Surrogate-model predictions

With ML-predicted HSE06, we obtain for a Te atom occupying a Si site next to an extra, interstitial Mn atom in silicon an energy gain upon Te_Si(+1) + Mn_i(+1) → Te_Si–Mn_i(+2) of 0.26 eV. With surrogate HSE06, we obtain for a single As atom replacing Ga directly beside Hf at a site normally held by Ga in wurtzite GaN a binding energy (positive if they attract) (Fermi level at the conduction band's bottom) of 0.45 eV.